tetragonal Zr<sub>2</sub>Rh<sub>2</sub>Ga (space group P4/mbm); ML-DFT (r2SCAN); interband imaginary permittivity ε″ at 5 eV 11.1